Estimated by a model fitted to DFT

{"formula": "polar orthorhombic hafnium(IV) oxide", "case": "migration of the tungsten interstitial, q = +4", "xc": "estimated HSE06 hybrid DFT", "migration barrier [eV]": 2.96}
{"formula": "SiC", "sg": "F-43m", "case": "Mg migration by the vacancy mechanism, 3C, on Si's site, paired with a vacancy of Si, charge -1", "xc": "surrogate r2SCAN meta-GGA", "migration barrier [eV]": 4.42}